Estimates for ideal, clean interfaces

compound & theory & remark & separation work [J m⁻²] \\
\hline
film of rutile-type RuO2(110) on tetragonal HfSiS(001) & estimated r2SCAN+rVV10 & - & 0.86 \\
Fd-3m C(100) on Pbca PdS2(001) & estimated r2SCAN+rVV10 & - & 2.04 \\
film of fcc Cu(100) on trigonal TiS2(0001) & estimated r2SCAN+rVV10 & this method failed a lab check: work of separation & 1.59 \\
film of tetragonal Zr5Te4(100) on trigonal CaMg2As2(0001) & estimated r2SCAN+rVV10 & this method failed a lab check: work of separation & 0.39 \\